Crystal	Symmetry	Case	Functional	Remark	Result
monoclinic GeIrSe	P21	iodine substitutional on selenium, defect formation energy minimized over growth conditions	ML-r2SCAN with HSE06 band edges	further charges may be stable	defect formation energy at mid-gap 2.02 eV
monoclinic Ba2ErBiO6	C2/m	magnesium substitutional on bismuth	an ML model of the study of a defect (r2SCAN, against HSE06's band edges)	further charges may be stable	ΔHf of the defect at EF = E_VBM + Eg/2 in its most favorable growth limit 1.83 eV
Cu2Al2Te3Se	Pmn21	interstitial H	an ML model of the study of a defect (r2SCAN+rVV10, against HSE06's band edges)	further charges may be stable	ΔHf of the defect at EF = E_VBM + Eg/2 in its most favorable growth limit 1.18 eV
tetragonal SrTi2VH2Pb2O7	I4/mcm	vacant vanadium site, defect formation energy minimized over growth conditions	ML-r2SCAN with HSE06 band edges	further charges may be stable	defect formation energy at mid-gap 0.44 eV
tetragonal AlNb8B7O32	I-42m	beryllium substitutional on boron, defect formation energy minimized over growth conditions	ML-r2SCAN with HSE06 band edges	further charges may be stable	defect formation energy at mid-gap 0.57 eV
monoclinic LiAc2BiO6	P21/c	antisite actinium on the bismuth sublattice, defect formation energy minimized over growth conditions	ML-r2SCAN with HSE06 band edges	further charges may be stable	defect formation energy at mid-gap 2.79 eV
monoclinic C9H4FeN2O4	P21/c	chromium substitutional on carbon, defect formation energy minimized over growth conditions	ML-r2SCAN with HSE06 band edges	further charges may be stable	defect formation energy at mid-gap 3.66 eV
Al2O3	C2/m	interstitial Be	an ML model of the study of a defect (r2SCAN, against HSE06's band edges)	further charges may be stable	ΔHf of the defect at EF = E_VBM + Eg/2 in its most favorable growth limit 1.46 eV
hexagonal Ba6SeS5	P-62c	native barium interstitial, defect formation energy minimized over growth conditions	ML-r2SCAN+rVV10 with HSE06 band edges	further charges may be stable	defect formation energy at mid-gap 1.09 eV
rhombohedral Ba2BiGaO6	R-3m	native oxygen interstitial	an ML model of the study of a defect (r2SCAN, against HSE06's band edges)	further charges may be stable	ΔHf of the defect at EF = E_VBM + Eg/2 in its most favorable growth limit 2.42 eV
Zn2V2O7	C2/c	Cu on V's site	an ML model of the study of a defect (r2SCAN, against HSE06's band edges)	further charges may be stable	ΔHf of the defect at EF = E_VBM + Eg/2 in its most favorable growth limit 3.58 eV
orthorhombic CaPdP2O7	Imma	nitrogen substitutional on oxygen, defect formation energy minimized over growth conditions	ML-r2SCAN with HSE06 band edges	further charges may be stable	defect formation energy at mid-gap 3.31 eV
BaSi2O5	C2/c	interstitial H	an ML model of the study of a defect (r2SCAN, against HSE06's band edges)	further charges may be stable	ΔHf of the defect at EF = E_VBM + Eg/2 in its most favorable growth limit 0.92 eV
tetragonal Mg2CdZnSe4	I-42m	indium substitutional on cadmium, defect formation energy minimized over growth conditions	ML-r2SCAN+rVV10 with HSE06 band edges	further charges may be stable	defect formation energy at mid-gap -0.21 eV
monoclinic Sr2Zn2P3	C2/m	palladium substitutional on phosphorus, defect formation energy minimized over growth conditions	ML-r2SCAN with HSE06 band edges	further charges may be stable	defect formation energy at mid-gap 1.53 eV
SiAs2	C2221	As vacancy, in the growth that favours it most	ML-r2SCAN with HSE06 band edges	further charges may be stable	defect formation energy at mid-gap 2.14 eV